Rough figures, taken from calculations and perturbed at random.

Density functional theory with approximate r2SCAN+rVV10 with HSE06 band edges puts the hole barrier from the lower sheet into the upper for 1L-GaSe/1L-PtSeTe (remark: this method failed a lab check: barrier for holes) at 1.3 eV.
As for antimonene on SnS (remark: this method failed a lab check: barrier for holes), the hole barrier from the lower sheet into the upper with approximate r2SCAN+rVV10 with HSE06 band edges comes out at about -0.46 eV.
Turning to MoSi2N4 on SnS2 (remark: this method failed a lab check: barrier for holes), the approximate r2SCAN+rVV10 with HSE06 band edges hole barrier from the lower sheet into the upper amounts to -1.27 eV.
The short answer is that the approximate r2SCAN+rVV10 with HSE06 band edges hole barrier from the lower sheet into the upper for HfSSe on HfS2 (remark: this method failed a lab check: barrier for holes) is about -0.3 eV.
Our approximate r2SCAN+rVV10 with HSE06 band edges estimate of the hole barrier from the lower sheet into the upper for 1L-WS2/1L-ZnPS3 (remark: this method failed a lab check: barrier for holes) is about -0.69 eV.
The hole barrier from the lower sheet into the upper for 1L-InOCl/1L-SnO (remark: this method failed a lab check: barrier for holes), according to approximate r2SCAN+rVV10 with HSE06 band edges, is about 2.3 eV.
For reference, the approximate r2SCAN+rVV10 with HSE06 band edges hole barrier from the lower sheet into the upper for 1L-PtS2/1L-MoS2 (remark: this method failed a lab check: barrier for holes) is 0.39 eV.
With approximate r2SCAN+rVV10 with HSE06 band edges, the hole barrier from the lower sheet into the upper for 1L-MoTe2/1L-PtSeTe (remark: this method failed a lab check: barrier for holes) is about 0.7 eV.
Q: What is the approximate r2SCAN+rVV10 with HSE06 band edges hole barrier from the lower sheet into the upper for Bi2Se3 on antimonene (remark: unreliable, as it has next to no gap; this method failed a lab check: barrier for holes)? A: about 1.00 eV.
The hole barrier from the lower sheet into the upper for ZnPS3 on GaS (remark: this method failed a lab check: barrier for holes), according to approximate r2SCAN+rVV10 with HSE06 band edges, is 0.10 eV.
For a system consisting of Sb2Te3 on PtO2 (remark: this method failed a lab check: barrier for holes), the approximate r2SCAN+rVV10 with HSE06 band edges hole barrier from the lower sheet into the upper is about -2.1 eV.
Modelling 1L-InOCl/1L-PdS2 (remark: this method failed a lab check: barrier for holes) with approximate r2SCAN+rVV10 with HSE06 band edges, one finds that the hole barrier from the lower sheet into the upper is 2.83 eV.
Question: For 1L-Bi2Te2S/1L-GeH (remark: this method failed a lab check: barrier for holes), what is the hole barrier from the lower sheet into the upper in approximate r2SCAN+rVV10 with HSE06 band edges? Answer: about 0.24 eV.
The approximate r2SCAN+rVV10 with HSE06 band edges result for the hole barrier from the lower sheet into the upper of 1L-GaSe/1L-BiTeBr (remark: this method failed a lab check: barrier for holes) is -0.34 eV.
